Surrogate-model predictions

ML-HSE06 predicts that the La–K complex (La_{Hf}–K_{Hf}) in o-hafnia (Pca21) has a binding energy (positive if they attract) (Fermi level at the conduction band's bottom) of -0.25 eV.
ML-HSE06 predicts that the Mg–Cu complex (Mg_{Si}–Cu_{Si}) in α-quartz silica (P3221) (remark: shallow levels aren't counted) has a transition level above valence band (-4/-5) of 6.04 eV.
ML-estimated HSE06 predicts that the O–Mo complex (O_{C}–Mo_{Si}) in 4H-silicon carbide (remark: shallow levels aren't counted) has a transition level below conduction band (+2/+1) of 1.73 eV.
ML-estimated HSE06 predicts that the I–C complex (I_{N}–C_{N}) in wurtzite gallium nitride (P63mc) has a binding energy (positive if they attract) (Fermi level at the conduction band's bottom) of 0.53 eV.
estimated HSE06 predicts that the Ga–As complex (Ga_{i}–As_{Ga}) in monoclinic gallium(III) oxide has a binding energy (positive if they attract) (As_Ga(0) + Ga_i(+1) + 2 e⁻ → As_Ga–Ga_i(-1)) of 1.1 eV.
surrogate HSE06 gives the O–Se complex (O_{i}–Se_{O}) in m-zirconium dioxide (remark: shallow levels aren't counted) a transition level above valence band (+4/+2) of 0.95 eV.
ML-predicted HSE06 predicts that Cd on Al's site next to interstitial Na in theta-Al2O3 (C2/m) has a binding energy (positive if they attract) (Cd_Al(-1) + Na_i(-1) → Cd_Al–Na_i(-2)) of 0.5 eV.